Rough figures, taken from calculations and perturbed at random

compound & space group & case & method & remark & result \\
\hline
GaN & - & complex formed by Ca substituting for Ga and Mn substituting for Ga & approximate hybrid DFT (HSE06) & - & transition level below conduction band (+1/0) 2.59 eV \\
AlN & - & complex formed by Zn substituting for Al and a H interstitial defect & approximate hybrid DFT (HSE06) & - & transition level above valence band (0/-2) 3.66 eV \\
ZnO & - & complex formed by Ag substituting for Zn and Sn substituting for Zn & approximate hybrid DFT (HSE06) & - & binding energy (positive if they attract) (Ag_Zn(0) + Sn_Zn(+2) → Ag_Zn–Sn_Zn(+2)) 0.32 eV \\
β-Si3N4 & - & complex formed by C substituting for N and a missing N atom & approximate hybrid DFT (HSE06) & - & transition level above valence band (-2/-3) 5.35 eV \\
rhombohedral LaAlO3 & R-3c & Si on Al's site next to a vacancy of Al & approximate hybrid DFT (HSE06) & - & binding energy (positive if they attract) (Si_Al(+1) + v_Al(-3) → Si_Al–v_Al(-2)) 0.9 eV \\
bixbyite Sc2O3 & - & complex formed by N substituting for O and a missing O atom & approximate hybrid DFT (HSE06) & - & binding energy (positive if they attract) (N_O(-1) + v_O(+1) → N_O–v_O(0)) 0.53 eV \\
zircon-type HfSiO4 & - & complex formed by F substituting for O and a missing O atom & approximate hybrid DFT (HSE06) & - & transition level above valence band (+3/+1) 3.41 eV \\
4H-SiC & P63mc, #186 & complex formed by B substituting for Si and vanadium substituting for Si & approximate hybrid DFT (HSE06) & - & binding energy (positive if they attract) (B_Si(-1) + vanadium_Si(+1) → B_Si–vanadium_Si(0)) 0.72 eV \\
Y2O3 & Ia-3 & Al migration by the interstitial mechanism, bixbyite, charge +1 & approximate DFT (r2SCAN) & - & migration barrier (in all three dimensions) 1.13 eV \\
ZrSiO4 & I41/amd, #141 & Sb_{i} migration, zircon-type, q=+3 & approximate hybrid DFT (HSE06) & - & migration barrier (along [0 0 1]) 1.99 eV \\
GaSb & - & diffusion of Ga-site Hf via Ga vacancies, q=-2 & approximate DFT (r2SCAN) & At the lowest form or the saddle a carrier is only weakly bound, and spreads over much of the supercell & migration barrier (in all three dimensions) 1.61 eV \\
c-BN & - & complex formed by S substituting for N and Si substituting for B & approximate hybrid DFT (HSE06) & - & transition level above valence band (+2/+1) 4.22 eV \\
β-Ga2O3 & - & complex formed by Ca substituting for Ga and Si substituting for Ga & approximate hybrid DFT (HSE06) & - & binding energy (positive if they attract) (Fermi level at the host's own trapped hole's level) 0.11 eV \\
quartz (SiO2) & P3221, #154 & complex formed by Al substituting for Si and F substituting for O & approximate hybrid DFT (HSE06) & - & binding energy (positive if they attract) (Al_Si(0) + F_O(+1) → Al_Si–F_O(+1)) 0.72 eV \\
ordered Hf0.5Zr0.5O2 & Pc, #7 & complex formed by La substituting for Zr and Si substituting for Hf, an ordered alloy & approximate hybrid DFT (HSE06) & - & binding energy (positive if they attract) (between neutral defects) 1.52 eV \\
α-quartz GeO2 & P3121 & Y on Ge's site & approximate hybrid DFT (HSE06) & Y_Ge can rearrange into a lower defect; the host may rearrange around Y_Ge(+1) & transition level above valence band (+1/0) 1.07 eV \\